According to ML-r2SCAN+rVV10 with HSE06 band edges, monolayer arsenene on Cu(100) (remark: this method failed a lab check) has a Schottky barrier Φn of 0.70 eV.

According to ML-r2SCAN+rVV10 with HSE06 band edges, the copper(110)/ML α-In₂Se₃ (tetrahedral indium down) contact (remark: this method failed a lab check) has a Schottky barrier Φn of 0.17 eV.

At the ML-r2SCAN+rVV10 with HSE06 band edges level, the 1T-TaS₂/ML platinum disulfide contact (remark: this method failed a lab check) shows a Schottky barrier Φn of 0.96 eV.

At the ML-r2SCAN+rVV10 with HSE06 band edges level, the hafnium(10-10)/ML bismuth oxyiodide contact (remark: this method failed a lab check) shows a Schottky barrier Φn of -0.70 eV.

At the ML-r2SCAN+rVV10 with HSE06 band edges level, the PdBi₂/ML tin diselenide contact (remark: this method failed a lab check) shows a Schottky barrier Φn of 0.08 eV.

At the ML-r2SCAN+rVV10 with HSE06 band edges level, the arsenic(0001)/ML platinum ditelluride contact (remark: this method failed a lab check) shows a Schottky barrier Φn of 0.44 eV.

At the ML-r2SCAN+rVV10 with HSE06 band edges level, the bismuth(0001)/ML platinum disulfide contact (remark: this method failed a lab check) shows a Schottky barrier Φn of 0.48 eV.

At the ML-r2SCAN+rVV10 with HSE06 band edges level, the copper(100)/ML phosphorene contact (remark: this method failed a lab check) shows a Schottky barrier Φn of 0.42 eV.

At the ML-r2SCAN+rVV10 with HSE06 band edges level, the hafnium ditelluride/ML zirconium nitride chloride contact (remark: this method failed a lab check) shows a Schottky barrier Φn of 0.32 eV.

At the ML-r2SCAN+rVV10 with HSE06 band edges level, the vanadium nitride (100)/ML gallium telluride contact (remark: this method failed a lab check) shows a Schottky barrier Φn of 0.41 eV.

At the ML-r2SCAN+rVV10 with HSE06 band edges level, monolayer MoSSe (S side down) on MoSi2(110) (remark: this method failed a lab check) shows a Schottky barrier Φn of 0.38 eV.

At the ML-r2SCAN+rVV10 with HSE06 band edges level, the ruthenium(11-20)/ML α-In₂Se₃ (tetrahedral indium down) contact (remark: this method failed a lab check) shows a Schottky barrier Φn of 0.27 eV.

According to ML-r2SCAN+rVV10 with HSE06 band edges, the Pt₃Sn(111)/ML zirconium triselenide contact (remark: this method failed a lab check) has a Schottky barrier Φn of 0.29 eV.

At the ML-r2SCAN+rVV10 with HSE06 band edges level, the zirconium nitride (100)/ML bismuth selenide contact (remark: this method failed a lab check) shows a Schottky barrier Φn of -0.89 eV.

At the ML-r2SCAN+rVV10 with HSE06 band edges level, the titanium nitride (100)/ML molybdenum disulfide contact (remark: this method failed a lab check) shows a Schottky barrier Φn of 0.13 eV.

According to ML-r2SCAN+rVV10 with HSE06 band edges, the zirconium(0001)/ML bismuth oxybromide contact (remark: this method failed a lab check) has a Schottky barrier Φn of -0.57 eV.

According to ML-r2SCAN+rVV10 with HSE06 band edges, the tantalum nitride (110)/ML zirconium diselenide contact (remark: this method failed a lab check) has a Schottky barrier Φn of 0.25 eV.

At the ML-r2SCAN+rVV10 with HSE06 band edges level, monolayer WSe2 on Ag(100) (remark: this method failed a lab check) shows a Schottky barrier Φn of 0.59 eV.

According to ML-r2SCAN+rVV10 with HSE06 band edges, the tungsten(100)/ML molybdenum diselenide contact (remark: this method failed a lab check) has a Schottky barrier Φn of 0.77 eV.

At the ML-r2SCAN+rVV10 with HSE06 band edges level, the palladium(110)/ML WSSe (Se side down) contact (remark: this method failed a lab check) shows a Schottky barrier Φn of 1.23 eV.

According to ML-r2SCAN+rVV10 with HSE06 band edges, the zirconium nitride (100)/ML bismuth oxybromide contact (remark: this method failed a lab check) has a Schottky barrier Φn of -0.87 eV.

According to ML-r2SCAN+rVV10 with HSE06 band edges, monolayer WSi2N4 on Ni(100) (remark: this method failed a lab check) has a Schottky barrier Φn of 0.42 eV.

According to ML-r2SCAN+rVV10 with HSE06 band edges, the magnesium(0001)/ML platinum disulfide contact (remark: this method failed a lab check) has a Schottky barrier Φn of 1.24 eV.

At the ML-r2SCAN+rVV10 with HSE06 band edges level, monolayer PtSe2 on RhTe2 (remark: this method failed a lab check) shows a Schottky barrier Φn of 0.83 eV.

At the ML-r2SCAN+rVV10 with HSE06 band edges level, the gold(111)/ML lead iodide contact (remark: this method failed a lab check) shows a Schottky barrier Φn of 0.28 eV.

At the ML-r2SCAN+rVV10 with HSE06 band edges level, the zirconium nitride (100)/ML MoSi₂N₄ contact (remark: this method failed a lab check) shows a Schottky barrier Φn of -0.14 eV.

At the ML-r2SCAN+rVV10 with HSE06 band edges level, the niobium(110)/ML bismuth telluride contact (remark: this method failed a lab check) shows a Schottky barrier Φn of -0.62 eV.

At the ML-r2SCAN+rVV10 with HSE06 band edges level, the hafnium nitride (100)/ML tin disulfide contact (remark: this method failed a lab check) shows a Schottky barrier Φn of 0.20 eV.

At the ML-r2SCAN+rVV10 with HSE06 band edges level, the hafnium ditelluride/ML MoSi₂N₄ contact (remark: this method failed a lab check) shows a Schottky barrier Φn of 1.24 eV.

At the ML-r2SCAN+rVV10 with HSE06 band edges level, monolayer Bi2Se3 on Ti3C2Cl2 (remark: this method failed a lab check) shows a Schottky barrier Φn of -0.62 eV.

According to ML-r2SCAN+rVV10 with HSE06 band edges, the nickel(111)/ML hafnium disulfide contact (remark: this method failed a lab check) has a Schottky barrier Φn of 0.36 eV.